{"compound": "Mg5Sc6OsRh7", "space_group": "#123", "method": "ML-DFT (r2SCAN)", "imaginary part of the dielectric function at 633 nm": 12.9}
{"compound": "Sc4Al2Zr", "space_group": "#65", "method": "ML-DFT (r2SCAN)", "imaginary part of the dielectric function at 633 nm": 17.9}
{"compound": "Pr3Cu2Sb4Pt", "space_group": "#8", "method": "ML-DFT (r2SCAN)", "imaginary part of the dielectric function at 633 nm": 18.6}
{"compound": "Sc8Nb15B3C14", "space_group": "#166", "method": "ML-DFT (r2SCAN)", "imaginary part of the dielectric function at 633 nm": 16.9}
{"compound": "Sr2CrAuZr", "space_group": "P4/mmm", "method": "ML-DFT (r2SCAN)", "imaginary part of the dielectric function at 633 nm": 14.2}
{"compound": "LaCoRhGa2", "space_group": "#129", "method": "ML-DFT (r2SCAN)", "imaginary part of the dielectric function at 633 nm": 20.7}
{"compound": "Zr3CoZn", "space_group": "#147", "method": "ML-DFT (r2SCAN)", "imaginary part of the dielectric function at 633 nm": 22.9}
{"compound": "Y2NiSi", "space_group": "#11", "method": "ML-DFT (r2SCAN)", "imaginary part of the dielectric function at 633 nm": 16.8}
{"compound": "PdOsS3", "space_group": "#33", "method": "ML-r2SCAN+rVV10", "imaginary part of the dielectric function at 633 nm": 15.5}
{"compound": "Ce6Zn5Si", "space_group": "#65", "method": "ML-DFT (r2SCAN)", "imaginary part of the dielectric function at 633 nm": 22.0}
{"compound": "Ba8LaY3Pd8", "space_group": "P4/mbm", "method": "ML-DFT (r2SCAN)", "imaginary part of the dielectric function at 633 nm": 12.1}
{"compound": "K2NaAg6Ir16Rh8", "space_group": "#215", "method": "ML-DFT (r2SCAN)", "imaginary part of the dielectric function at 633 nm": 28.4}
{"compound": "AgCuPd2F8", "space_group": "#183", "method": "ML-DFT (r2SCAN)", "imaginary part of the dielectric function at 633 nm": 3.1}
{"compound": "Zn14Cu11AgAs2", "space_group": "#71", "method": "ML-DFT (r2SCAN)", "imaginary part of the dielectric function at 633 nm": 23.6}
{"compound": "ScRhP2", "space_group": "#139", "method": "ML-DFT (r2SCAN)", "imaginary part of the dielectric function at 633 nm": 21.7}
{"compound": "VPd5La", "space_group": "P4/mmm", "method": "ML-DFT (r2SCAN)", "imaginary part of the dielectric function at 633 nm": 26.6}